Ag2Mg7Sr3 (R-3m, no. 166)
functional: ML-DFT (r2SCAN)
imaginary dielectric function ε2(633 nm): 6.2

Ca3Sr (Fm-3m, no. 225)
functional: ML-DFT (r2SCAN)
imaginary dielectric function ε2(633 nm): 4.1

Zn3LaAs3 (Cm, no. 8)
functional: ML-DFT (r2SCAN)
imaginary dielectric function ε2(633 nm): 9.6

InZnPt2Ni2Ti2 (P-4m2, no. 115)
functional: ML-DFT (r2SCAN)
imaginary dielectric function ε2(633 nm): 21.8

ZnLaSi (P6_3/mmc, no. 194)
functional: ML-DFT (r2SCAN)
imaginary dielectric function ε2(633 nm): 17.0

In7Ca28BaS7N4 (Pm-3m, no. 221)
functional: ML-DFT (r2SCAN)
imaginary dielectric function ε2(633 nm): 7.1

ZnCr3 (Pm-3n, no. 223)
functional: ML-DFT (r2SCAN)
imaginary dielectric function ε2(633 nm): 19.5

In2Ni2GePd3 (P1, no. 1)
functional: ML-DFT (r2SCAN)
imaginary dielectric function ε2(633 nm): 17.1

Zn2CuMg (I4/mmm, no. 139)
functional: ML-DFT (r2SCAN)
imaginary dielectric function ε2(633 nm): 30.5

AgIn2ZnSc4 (I4/mmm, no. 139)
functional: ML-DFT (r2SCAN)
imaginary dielectric function ε2(633 nm): 17.2

CuRh2Y3 (P4/mmm, no. 123)
functional: ML-DFT (r2SCAN)
imaginary dielectric function ε2(633 nm): 9.6

InSr2Ge2 (C2/m, no. 12)
functional: ML-DFT (r2SCAN)
imaginary dielectric function ε2(633 nm): 17.6